Estimated by a model fitted to DFT

crystal	theory	remark	work of separation [J/m2]
rhombohedral PtCoO<sub>2</sub>(0001) with a cubic ThN(100) overlayer	ML-r²SCAN+rVV10	-	5.3
V(110) on NbO(110) (niobium monoxide structure)	ML-r²SCAN+rVV10	this method has passed no lab check, and failed one on pairs that react	4.08
orthorhombic LiC(112) with a tetragonal Bi<sub>2</sub>OS<sub>2</sub>(001) overlayer	ML-r²SCAN+rVV10	-	0.6
hexagonal MgB<sub>2</sub>(10-11) with an orthorhombic AuSn<sub>4</sub>(110) overlayer	ML-r²SCAN+rVV10	-	1.46
trigonal SrMg<sub>2</sub>Bi<sub>2</sub>(10-11) with a hexagonal Ti(10-10) overlayer	ML-r²SCAN+rVV10	this method failed a lab check: work of separation	1.64
hexagonal Pt<sub>2</sub>Si<sub>3</sub>(10-10) with a cubic K(100) overlayer	ML-r²SCAN+rVV10	-	1.24
orthorhombic Cd<sub>2</sub>GeAs<sub>4</sub>(001) with a rhombohedral HgIn(01-12) overlayer	ML-r²SCAN+rVV10	this method failed a lab check: work of separation	0.72
Fm-3m VN(100) on R-3m KLuS2(10-14)	ML-r²SCAN+rVV10	this method failed a lab check: work of separation	0.66
P6222 NbSi2(10-11) on Pm-3m NdCd(111)	ML-r²SCAN+rVV10	-	2.69
cubic Pt(100) with a hexagonal HfB<sub>2</sub>(11-20) overlayer	ML-r²SCAN+rVV10	-	5.65
hexagonal MoS<sub>2</sub>(0001) with a hexagonal Na<sub>3</sub>P(0001) overlayer	ML-r²SCAN+rVV10	-	0.51
orthorhombic RbO(001) with an orthorhombic Ag<sub>2</sub>SeO<sub>4</sub>(001) overlayer	ML-r²SCAN+rVV10	-	0.5
cubic ZnSe(111)A with a hexagonal ScTe(10-10) overlayer	ML-r²SCAN+rVV10	this method failed a lab check: work of separation	0.63
cubic MgAu(110) with a hexagonal Mo<sub>2</sub>GaC(10-10) overlayer	ML-r²SCAN+rVV10	-	1.5
Cd(0001) on YTaO4(010) (M′-fergusonite structure)	ML-r²SCAN+rVV10	this method failed a lab check: a work of adhesion's change between two substrates	0.5
orthorhombic Co<sub>2</sub>Si(101) with a cubic Cu(100) overlayer	ML-r²SCAN+rVV10	-	3.57